| compound | symmetry | method | remark | result |
|---|---|---|---|---|
| monoclinic Cl6 K1 Sr1 Tm1(001) surface | P21 | ML-r2SCAN | 4f levels left out | VBM depth below vacuum 7.32 eV |
| RuAl(110)/delafossite-structured PtCoO2(11−20) | - | ML-r²SCAN+rVV10 | this method failed a lab check | W_sep 3.10 J m-2 |
| rhombohedral Cl6 Ge1 Ti1 | R3 | ML-r²SCAN+rVV10 | - | average electron effective mass 7.4 mₑ |
| TiC(100)–h-BN monolayer interface | - | ML-r²SCAN+rVV10 with HSE06 band edges | this method failed a lab check | ΦBn 3.08 eV |
| LiSbS2 | R-3m | ML-DD-RSH-CAM with spin-orbit coupling | - | predicted band gap 1.25 eV |
| monoclinic Ba2 Co1 O5 Y1 | P21 | ML-PBEsol+U | - | total (electronic + ionic) dielectric constant 22.2 |
| V(100) [Im-3m]/Te(10-10) [P3121] | - | ML-r²SCAN+rVV10 | this method failed a lab check | W_sep 3.40 J m-2 |
| a-Al2O3–largely disordered AgOs interface, with 4.5 O/nm² at the interface | - | ML-r2SCAN | a learned potential made the glass | rigid work of separation 2.04 J m-2 |